F vacancy in SrGeF6 (R-3m) (in the growth that favours it most) was studied in ML-r2SCAN with HSE06 band edges (remark: further charges may be stable), where its energy of formation for net charge +1 with the electron chemical potential at the VBM equals -3.6 eV.

Ag incorporated on the Bi sublattice in B2BiO6Sc (No. 148) (in the growth that favours it most) was studied in ML-r2SCAN with HSE06 band edges (remark: further charges may be stable), where its energy of formation for net charge 0 with the electron chemical potential at the VBM equals 2.2 eV.

GaRh2Zr (No. 123) was studied in ML-DFT-r2SCAN, where its dip reflectivity R_dip equals 45 %.

Within ML-r2SCAN+rVV10, MoTe (No. 11) is found to have a mean phonon frequency of 157 cm-1.